Estimates, from a fitted model

# ML-estimated formation enthalpy [eV/atom]; ML-estimated mean atomic volume [Å³]
NpO4 = -2.20, 15.64
UNi = -0.20, 17.63
SrPuS$_3$ = -2.11, 24.6
orthorhombic PuGe (Pnma) = -0.74, 23.1
ThAu4 = -0.51, 19.86
RhPu = -0.70, 19.75
Pnma O3PuSr = -3.45, 15.41
hexagonal AcI$_3$ (actinium iodide) (P6$_3$/m) = -1.90, 40.9
AcFeO$_3$ = -2.87, 12.62
ThSi2O6 = -3.50, 13.16
orthorhombic U$_8$N (Pca2$_1$) = -0.20, 19.78